Machine-learning estimates, not calculations

At the surrogate r2SCAN level, Sn interstitial with charge 0 in WSe2 (bulk 2H) shows an activation energy for migration of 1.09 eV.
According to ML-estimated HSE06, migration of interstitial O in BAs (F-43m) (zinc-blende, charge -2) has a long-range migration barrier of 1.86 eV.